Properties predicted by machine learning (not calculations).

formula  theory  remark  electron barrier [eV]
IrGa on AlGaAs2(110)  ML-r²SCAN with HSE06 band edges  this method failed a lab check  0.9
Si(100)/ZrCo<sub>2</sub> interface, with segregated Se  ML-r²SCAN with HSE06 band edges  this method failed a lab check  0.3
AlGaN<sub>2</sub>(000-1)/Ti<sub>2</sub>Pd interface  ML-r²SCAN with HSE06 band edges  this method failed a lab check  1.3
AlAs(001)/Ti<sub>3</sub>Au interface  ML-r²SCAN with HSE06 band edges  this method failed a lab check  0.7
CdZnTe<sub>2</sub>(001)/Ta<sub>2</sub>Si interface  ML-r²SCAN with HSE06 band edges  this method failed a lab check  0.8
F-terminated diamond(110)/YPt<sub>2</sub> interface  ML-r²SCAN with HSE06 band edges  this method failed a lab check  0.7
O-terminated diamond(111)/HfIr<sub>3</sub> interface  ML-r²SCAN with HSE06 band edges  this method failed a lab check  3.9
CdS(0001)/ScPd<sub>3</sub> interface  ML-r²SCAN with HSE06 band edges  this method failed a lab check  -0.1
Ga<sub>2</sub>AsP(110)/VH<sub>2</sub> interface  ML-r²SCAN with HSE06 band edges  this method failed a lab check  0.8
ScSe on Ge(001)  ML-r²SCAN with HSE06 band edges  this method failed a lab check  0.6
GaN(000-1)/Nb<sub>3</sub>Au<sub>2</sub> interface  ML-r²SCAN with HSE06 band edges  this method failed a lab check  1.0
ZnO(000-1)/ScRu interface  ML-r²SCAN with HSE06 band edges  this method failed a lab check  -0.1